Crystal & Symmetry & Case & Theory & Remark & Result \\
\hline
La$_2$CS (10$\bar{1}$4) surface & R$\bar{3}$m & - & ML-r²SCAN & - & surface energy per unit area 0.60 J m⁻² \\
SrPrMnTe2Se & Amm2 & - & ML-r2SCAN+rVV10 & without LO-TO splitting & highest optical phonon frequency at Γ 213 cm^-1 \\
amorphous SiO2/HfO2 with an oxide layer of 75% Zr and 25% Pa & - & - & ML-r²SCAN & a learned potential made the glass; this method failed a lab check; the HfO2 is largely crystalline & change in threshold voltage -0.096 V \\
Rb2TeS4 & P21/c & (20-1) surface & ML-r2SCAN+rVV10 & - & valence band maximum below the vacuum level 4.55 eV \\